Surrogate-model predictions

{"compound": "monoclinic HfO2", "space_group": "P21/c", "system": "Zr on Hf's site next to interstitial H", "method": "ML-predicted HSE", "remark": "shallow levels aren't counted", "(+1/-1) charge transition level above the VBM [eV]": 4}
{"compound": "4H-SiC", "space_group": "P63mc", "system": "Br on Si's site next to interstitial Ni", "method": "ML-estimated HSE", "remark": "shallow levels aren't counted", "(+1/0) charge transition level above the VBM [eV]": 2.02}
{"compound": "wurtzite GaN", "space_group": "P63mc", "system": "interstitial F next to interstitial vanadium (V, which isn't a vacancy)", "method": "ML-estimated HSE", "remark": "shallow levels aren't counted", "(+1/0) charge transition level above the VBM [eV]": 2.56}
{"compound": "zinc-blende GaAs", "space_group": "F-43m", "system": "fluorine-copper pair (F_i–Cu_Ga)", "method": "ML-HSE", "remark": "shallow levels aren't counted", "(0/-1) charge transition level above the VBM [eV]": 0.3}
{"compound": "zinc-blende GaP", "system": "tantalum-silicon pair (Ta_Ga–Si_Ga)", "method": "ML-estimated HSE", "remark": "shallow levels aren't counted", "(+1/0) charge transition level above the VBM [eV]": 1.92}
{"compound": "2H-WS2", "space_group": "P63/mmc", "system": "copper-carbon pair (Cu_i–C_S)", "method": "ML-predicted HSE", "remark": "shallow levels aren't counted", "(0/-1) charge transition level above the VBM [eV]": 0.46}
{"compound": "alpha-quartz SiO2", "system": "silicon-phosphorus pair (Si_i–P_Si)", "method": "surrogate HSE", "remark": "shallow levels aren't counted", "(+3/+1) charge transition level above the VBM [eV]": 2.48}
{"compound": "α-Al2O3", "system": "copper-boron pair (Cu_i–B_Al)", "method": "estimated HSE", "remark": "shallow levels aren't counted", "(+3/+2) charge transition level above the VBM [eV]": 0.67}
{"compound": "bixbyite In2O3", "space_group": "Ia-3", "system": "Be on In's site next to C on In's site", "method": "ML-predicted HSE", "remark": "shallow levels aren't counted", "(+2/+1) charge transition level above the VBM [eV]": 0.88}
{"compound": "indium gallium zinc oxide InGaZnO4", "space_group": "P2/m", "system": "tantalum-silicon pair (Ta_Ga–Si_O), an ordered alloy", "method": "surrogate HSE", "remark": "shallow levels aren't counted", "(+8/+6) charge transition level above the VBM [eV]": 0.69}
{"compound": "monoclinic Ga2O3", "system": "boron-aluminum pair (B_Ga–Al_Ga)", "method": "ML-estimated HSE", "remark": "shallow levels aren't counted", "(+1/0) charge transition level above the VBM [eV]": 0.62}
{"compound": "wurtzite BeO", "space_group": "P63mc", "system": "lanthanum-chlorine pair (La_Be–Cl_O)", "method": "ML-estimated HSE", "remark": "shallow levels aren't counted", "(+2/0) charge transition level above the VBM [eV]": 6.93}